Estimates, from a fitted model

# ML-estimated bandgap [eV]; ML-estimated Debye temperature [K]; ML-estimated thermal conductivity [W/m·K]; ML-estimated volume per atom [Å³/atom]
CuGa0.67In0.33Te2 = 1.2 215 3.47 27.8
MnZn2H2IrO6 = 1.5 345 2.25 10.49
Mg0.3Ga1.7O3 = 5.1 549 8.3 10.79
H2Te4O2.5S0.5 = 1.9 180 0.99 19.72
NaYTe2 = 2.3 206 1.98 31.4
LiCaAl0.99Fe0.01F6 = 9.1 512 4.37 11.67
Rb2Ti3O7 = 3.4 429 2.13 14.59
Zn3Ag2S4 = 2.4 259 1.11 19.88